Predictions of a model fitted to DFT for real and hypothetical materials:

When Al0.5Ga0.5As/GaAs0.8125P0.1875 on GaAs(001) is calculated with ML-HSE06 + spin-orbit coupling (remark: this method failed a lab check), the valence-band edge of Al0.5Ga0.5As above that of GaAs0.8125P0.1875 is -0.24 eV.

We ran ML-HSE06 + spin-orbit coupling on In0.625Ga0.375As/Al0.6875Ga0.3125As on GaAs(001) (remark: this method failed a lab check) and found that its valence-band edge of In0.625Ga0.375As above that of Al0.6875Ga0.3125As is 0.60 eV.

When the InAs1−xPx (x = 0.6875)–ZnS0.25Se0.25Te0.5 heterointerface, (001) orientation, at the in-plane lattice constant of InP is calculated with ML-HSE06 + spin-orbit coupling (remark: this method failed a lab check), the valence-band edge of InAs0.3125P0.6875 above that of ZnS0.25Se0.25Te0.5 is 0.13 eV.

When the AlAs1−xSbx (x = 0.8125)–In0.8125Al0.1875As0.6875Sb0.3125 heterointerface, (001) orientation, at the in-plane lattice constant of GaSb is calculated with ML-HSE06 + spin-orbit coupling (remark: this method failed a lab check), the valence-band edge of AlAs0.1875Sb0.8125 above that of In0.8125Al0.1875As0.6875Sb0.3125 is -0.10 eV.

We ran ML-HSE06 + spin-orbit coupling on the In0.875Ga0.125As0.4375P0.5625–ZnxMg1−xS (x = 0.1875) heterointerface, (001) orientation, at the in-plane lattice constant of MgS0.375Se0.625 (remark: this method failed a lab check) and found that its valence-band edge of In0.875Ga0.125As0.4375P0.5625 above that of Zn0.1875Mg0.8125S is 1.94 eV.

We ran ML-HSE06 + spin-orbit coupling on the Al0.4375Ga0.5625P0.6875Sb0.3125–InxAl1−xAs (x = 0.0625) heterointerface, (001) orientation, at the in-plane lattice constant of GaAs (remark: this method failed a lab check) and found that its valence-band edge of Al0.4375Ga0.5625P0.6875Sb0.3125 above that of In0.0625Al0.9375As is 0.52 eV.

When Al0.4375Ga0.5625As/GaAs on InP(001) is calculated with ML-HSE06 + spin-orbit coupling (remark: this method failed a lab check), the valence-band edge of Al0.4375Ga0.5625As above that of GaAs is -0.25 eV.

When the AlxGa1−xAs (x = 0.8125)–Si1−xGex (x = 0.28125) heterointerface, (001) orientation, at the in-plane lattice constant of Si is calculated with ML-HSE06 + spin-orbit coupling (remark: this method failed a lab check), the valence-band edge of Al0.8125Ga0.1875As above that of Si0.71875Ge0.28125 is -0.27 eV.

When the AlxGa1−xSb (x = 0.875)–AlxGa1−xSb (x = 0.625) heterointerface, (110) orientation, at the in-plane lattice constant of GaSb is calculated with ML-HSE06 + spin-orbit coupling (remark: this method failed a lab check), the valence-band edge of Al0.875Ga0.125Sb above that of Al0.625Ga0.375Sb is -0.11 eV.

We ran ML-HSE06 + spin-orbit coupling on the InxGa1−xSb (x = 0.25)–AlAs1−xSbx (x = 0.3125) heterointerface, (001) orientation, at the in-plane lattice constant of In0.1875Ga0.8125Sb (remark: this method failed a lab check) and found that its valence-band edge of In0.25Ga0.75Sb above that of AlAs0.6875Sb0.3125 is 0.54 eV.

When the InxGa1−xP (x = 0.25)–GaP heterointerface, (001) orientation, at the in-plane lattice constant of Zn0.6875Cd0.3125Se is calculated with ML-HSE06 + spin-orbit coupling (remark: this method failed a lab check), the valence-band edge of In0.25Ga0.75P above that of GaP is -0.09 eV.

When the MgSe–In0.1875Al0.75Ga0.0625As heterointerface, (001) orientation, at the in-plane lattice constant of GaAs is calculated with ML-HSE06 + spin-orbit coupling (remark: this method failed a lab check), the valence-band edge of MgSe above that of In0.1875Al0.75Ga0.0625As is -1.55 eV.

When In0.25Ga0.75As/In0.625Al0.375As on InP(110) is calculated with ML-HSE06 + spin-orbit coupling (remark: this method failed a lab check), the valence-band edge of In0.25Ga0.75As above that of In0.625Al0.375As is 0.22 eV.

We ran ML-HSE06 + spin-orbit coupling on the AlSb–CdS0.6875Se0.125Te0.1875 heterointerface, (001) orientation, at the in-plane lattice constant of In0.3125Ga0.6875Sb (remark: this method failed a lab check) and found that its valence-band edge of AlSb above that of CdS0.6875Se0.125Te0.1875 is 0.95 eV.

We ran ML-HSE06 + spin-orbit coupling on the Ge–Si0.34375Ge0.625Sn0.03125 heterointerface, (001) orientation, at the in-plane lattice constant of Ge (remark: this method failed a lab check) and found that its valence-band edge of Ge above that of Si0.34375Ge0.625Sn0.03125 is 0.19 eV.

We ran ML-HSE06 + spin-orbit coupling on the Si1−xGex (x = 0.84375)–Si1−xGex (x = 0.875) heterointerface, (110) orientation, at the in-plane lattice constant of Si (remark: this method failed a lab check) and found that its valence-band edge of Si0.15625Ge0.84375 above that of Si0.125Ge0.875 is -0.03 eV.